Rough figures, taken from calculations and perturbed at random.

Next is a Ti_Si-V_N pair in beta-silicon nitride, where approximate DFT-HSE06 puts the metastable E(1+/2+) - E_VBM at -0.06 eV.
The short answer is that the approximate DFT-r2SCAN metastable E(2−/1−) - E_VBM for Be on B's site next to interstitial H in BN (F-43m) is 3.13 eV.
Note that the approximate DFT-r2SCAN metastable E(1+/2+) - E_VBM for a N_P-V_P pair in zinc-blende gallium(III) phosphide (F-43m) (remark: N_P–v_P can rearrange into a lower defect) is 0.38 eV.
Result for a N_O-V_La pair in hexagonal lanthana (P-3m1), approximate DFT-HSE06 level, metastable E(2−/1−) - E_VBM: 3.20 eV.
We consider a Hf_In-V_O pair in monoclinic IGZO (InGaZnO4) (P2/m, ordered mixed crystal), for which the approximate DFT-HSE06 metastable E(2+/3+) - E_VBM is about 3.18 eV.
The short answer is that the approximate DFT-r2SCAN metastable E(2−/1−) - E_VBM for a vacancy of Al next to a vacancy of As in zinc-blende AlAs (F-43m) is 1.3 eV.
Note on a Ge_Al-Zn_Al pair in sapphire (aluminum oxide) (remark: some electrons of Ge_Al–Zn_Al(-4) may be the host's own; Ge_Al–Zn_Al(-4) may not be converged): metastable E(4−/3−) - E_VBM with approximate DFT-r2SCAN is 8.29 eV.
Evaluating the metastable E(2+/3+) - E_VBM for a N_O-F_i pair in cubic indium(III) oxide (remark: N_O–F_i(+3) can rearrange into a lower defect; N_O–F_i(+3) is lower with its parts further apart; N_O–F_i(+2) may not be converged; N_O–F_i can rearrange into a lower defect) with approximate DFT-HSE06 gives 1.4 eV.
Going by approximate PBE0, the metastable E(3−/2−) - E_VBM for a Ba_Hf-Lu_Hf pair in baddeleyite-type hafnia should be 2.05 eV.
The metastable E(2−/1−) - E_VBM that approximate DFT-r2SCAN assigns to a B_Ga-N_As pair in zinc-blende gallium(III) arsenide (remark: B_Ga–N_As(-2) has rearranged away from the named sites) is about 0.54 eV.
Estimated metastable E(3−/2−) - E_VBM for a Ba_Hf-Sr_Hf pair in m-hafnia (approximate DFT-HSE06): about 2.1 eV.
Density functional theory with approximate DFT-r2SCAN puts the metastable E(2−/1−) - E_VBM for a Ge_Al-Y_Al pair in corundum (aluminum oxide) at about 6.28 eV.
Q: What is the approximate DFT-HSE06 metastable E(3−/2−) - E_VBM for C on Al's site next to Y on Al's site in alpha-Al2O3 (R-3c) (remark: C_Al–Y_Al(-3) can rearrange into a lower defect; C_Al–Y_Al(-3) is lower with its parts further apart; C_Al–Y_Al(-3) has rearranged away from the named sites)? A: 5.7 eV.
When a N_O-H_i pair in anatase (titania) is treated with approximate DFT-HSE06, the metastable E(4+/5+) - E_VBM is 2.18 eV.
Using approximate DFT-r2SCAN, we find that the metastable E(1−/0) - E_VBM for a Mg_Hf-Zr_Hf pair in polar orthorhombic hafnia (Pca21) is 0.5 eV.
When Sn on Ge's site next to interstitial H in zinc-blende SiGe (F-43m, an ordered alloy) is treated with approximate DFT-r2SCAN, the metastable E(1−/0) - E_VBM is -0.3 eV.
